Machine-learning estimates, not calculations

estimated HSE06 run on bixbyite Sc2O3, complex of Sc substituting for O and a W_Sc substitution (remark: shallow levels aren't counted) finished: transition level below conduction band (+6/+5) = 3.96 eV
ML-HSE06 run on wurtzite AlN in P63mc, complex of Ge substituting for Al and Mo on the Al site (remark: shallow levels aren't counted) finished: distance of the +3/+2 level below the conduction band = 4.21 eV
surrogate HSE06 run on cubic In2O3, extra, interstitial Mn atom beside substitutional Ge on the In sublattice (remark: shallow levels aren't counted) finished: +2/+1 level below the conduction band minimum = 0.33 eV
ML-HSE06 run on monoclinic ZrO2 in P21/c, vacancy of O next to interstitial Cu (remark: shallow levels aren't counted) finished: +4/+3 thermodynamic level below the CBM = 3.55 eV
ML-estimated HSE06 run on fluorite CaF2, nearest-neighbor pair of nitrogen substituting for fluorine and chlorine on the fluorine site (remark: shallow levels aren't counted) finished: depth of the +4/+3 level below the CBM = 8.72 eV
estimated HSE06 run on zircon, ZrSiO4, Ba occupying one Si site immediately neighbouring Ta substituting for Zr (remark: shallow levels aren't counted) finished: E_C − ε(+3/+2) = 6.21 eV
ML-predicted HSE06 run on Hf0.5Zr0.5O2 in hafnia's polar orthorhombic form, with Hf and Zr in alternate (001) planes, Re_Hf-V_Hf complex (remark: shallow levels aren't counted) finished: energy of the -4/-5 transition below the conduction band bottom = 0.44 eV
ML-predicted HSE06 run on B4 ZnO, Li at an interstitial site as a nearest neighbour of a single N interstitial (remark: shallow levels aren't counted) finished: transition level below conduction band (+2/+1) = 2 eV
ML-predicted HSE06 run on bulk 2H-WSe2, complex of a Re_W substitution and Sc on the W site (remark: shallow levels aren't counted) finished: charge transition level (0/-1) below the conduction band minimum = 1.21 eV
surrogate HSE06 run on monoclinic HfO2, nearest-neighbour pair of Sr on the Hf sublattice and the Ba-on-Hf substitution (remark: shallow levels aren't counted) finished: CBM-referenced depth of ε(-2/-4) = 3.42 eV
ML-HSE06 run on cubic GaAs, Nb on Ga's site next to Sb on Ga's site (remark: shallow levels aren't counted) finished: +3/+2 transition level relative to the CBM (downward) = 1.25 eV
ML-predicted HSE06 run on β-Ga2O3, I on the O site next to Li at a Ga site (remark: shallow levels aren't counted) finished: transition level below conduction band (+1/-1) = 2.18 eV